formula, space group, theory, real relative permittivity (n² − k²) at 633 nm
La₂Pd₂Mg intermetallic, "Cmmm, No. 65", ML-r2SCAN, -5.0
silver palladium gold antimonide AgPdAuSb, "P4/nmm, No. 129", ML-r2SCAN, -5.4
magnesium aluminum phosphide Mg₈AlP₂, "Immm, No. 71", ML-r2SCAN, -8.7
MgBi₄Sn₃ intermetallic, "Immm, No. 71", ML-r2SCAN, -23.0
lanthanum nickel aluminum germanide La₂Ni₄AlGe, "P3̄m1, No. 164", ML-r2SCAN, -2.6
CaAu₄Zn intermetallic, "Cmcm, No. 63", ML-r2SCAN, -17.7
Nb₂CSb₂, "Pmn2₁, No. 31", ML-r2SCAN, 7.3
Ti3Mo2Ir, P4/mmm, ML-r2SCAN, -3.6
Ca2AuIr3Si4, P-4m2, ML-r2SCAN, -10.5
Si3SbS2, Immm, ML-r2SCAN+rVV10, 7.1
VLa₉Ag₂ intermetallic, "P4/mmm, No. 123", ML-r2SCAN, -13.2
yttrium cobalt boride Y₂Co₉B₆, "P6/mmm, No. 191", ML-r2SCAN, 0.5